Estimated by a model fitted to DFT

- orthorhombic Ti9Se2(100)/trigonal HfTe2(0001): surrogate r2SCAN+rVV10 work of separation per unit area 1.66 J/m2
- cubic KCl(100)/cubic LiAlGe(110): surrogate r2SCAN+rVV10 work of separation per unit area 0.28 J/m2
- Fm-3m Al(100) on I41/a CaMoO4(001): surrogate r2SCAN+rVV10 (remark: this method failed a lab check: work of separation) work of separation per unit area 0.84 J/m2
- tetragonal TiAl3(101)/orthorhombic KAuO2(001): surrogate r2SCAN+rVV10 (remark: this method failed a lab check: work of separation) work of separation per unit area 0.49 J/m2
- cubic ScPt3(100)/cubic Si(100): surrogate r2SCAN+rVV10 (remark: this method failed a lab check: work of separation) work of separation per unit area 5.25 J/m2
- cubic MgAu(110)/cubic InSb(111)A: surrogate r2SCAN+rVV10 (remark: this method failed a lab check: work of separation) work of separation per unit area 1.04 J/m2
- Nb2O5(111) with a Mg(0001) overlayer: surrogate r2SCAN+rVV10 (remark: this method failed a lab check: a work of adhesion's change between two substrates) interface separation energy 1.47 J/m2
- orthorhombic HfGe2(001)/tetragonal TaMoN(001): surrogate r2SCAN+rVV10 work of separation per unit area 1.58 J/m2
- cubic NiSi2(111)/monoclinic TaTe2(20-1): surrogate r2SCAN+rVV10 work of separation per unit area 0.71 J/m2
- cubic CsCl(110)/rhombohedral Sr2NBr(10-14): surrogate r2SCAN+rVV10 work of separation per unit area 0.43 J/m2
- cubic YPt3(100)/cubic Ca2Nb2O7(110): surrogate r2SCAN+rVV10 (remark: this method failed a lab check: work of separation) work of separation per unit area 1.07 J/m2
- hexagonal Zr3Al3C5(0001)/cubic TiRu(111): surrogate r2SCAN+rVV10 work of separation per unit area 3.47 J/m2
- tetragonal W5Si3(110)/monoclinic MoTe2(001): surrogate r2SCAN+rVV10 work of separation per unit area 1.36 J/m2
- orthorhombic ScGe(001)/tetragonal SrZnF4(001): surrogate r2SCAN+rVV10 (remark: this method failed a lab check: work of separation) work of separation per unit area 1.23 J/m2
- tetragonal La2BiO2(101)/orthorhombic Pd2B(010): surrogate r2SCAN+rVV10 work of separation per unit area 1.72 J/m2
- orthorhombic Ag3Sn(001)/hexagonal Ru2B3(10-10): surrogate r2SCAN+rVV10 work of separation per unit area 2.5 J/m2
- SiC(100) [F-43m]/rhombohedral LaAlO3(01-12): surrogate r2SCAN+rVV10 work of separation per unit area 2.05 J/m2
- La(001) on TiC(001) (rock salt structure): surrogate r2SCAN+rVV10 (remark: this method has passed no lab check, and failed one on pairs that react) interface separation energy 2.17 J/m2
- Pm-3m LiTl(111) on Pmc21 ScAlN2(010) [wurtzite (10-10)]: surrogate r2SCAN+rVV10 (remark: this method failed a lab check: work of separation) work of separation per unit area 1.64 J/m2
- P63/mmc Zr(10-10) on I4/mcm Pt3Ge(211): surrogate r2SCAN+rVV10 work of separation per unit area 5.02 J/m2
- Ibam Ti6Ge5(010) on Pnma CaSnO3(010): surrogate r2SCAN+rVV10 (remark: this method failed a lab check: work of separation) work of separation per unit area 2.81 J/m2
- cubic TbHg(100)/cubic TiN(100): surrogate r2SCAN+rVV10 work of separation per unit area 2.11 J/m2
- Pm-3m Ni3Si(100) on I-42m Ag2ZnSnS4(001): surrogate r2SCAN+rVV10 (remark: this method failed a lab check: work of separation) work of separation per unit area 2.89 J/m2
- cubic Pd(111)/cubic ScPt3(100): surrogate r2SCAN+rVV10 work of separation per unit area 4.21 J/m2
- cubic FeRh(100)/trigonal CaCd2Sb2(10-11): surrogate r2SCAN+rVV10 (remark: this method failed a lab check: work of separation) work of separation per unit area 1.79 J/m2
- orthorhombic ZnAs(001)/orthorhombic BaGeO3(001): surrogate r2SCAN+rVV10 work of separation per unit area 0.67 J/m2
- cubic Ta(110)/cubic CaSe(100): surrogate r2SCAN+rVV10 (remark: this method failed a lab check: work of separation) work of separation per unit area 1.12 J/m2
- hexagonal Cd(0001)/tetragonal Ta2Ni(101): surrogate r2SCAN+rVV10 work of separation per unit area 2.69 J/m2
- hexagonal Ti(0001)/cubic TbAs(100): surrogate r2SCAN+rVV10 work of separation per unit area 2.5 J/m2
- Pm-3m NiAl(110) on Cmce P(010): surrogate r2SCAN+rVV10 (remark: this method failed a lab check: work of separation) work of separation per unit area 1.03 J/m2
- tetragonal YSi2(103)/cubic SrTiO3(110): surrogate r2SCAN+rVV10 (remark: this method failed a lab check: work of separation) work of separation per unit area 1.09 J/m2
- hexagonal Hf2S(10-12)/cubic Si(111): surrogate r2SCAN+rVV10 (remark: this method failed a lab check: work of separation) work of separation per unit area 3.42 J/m2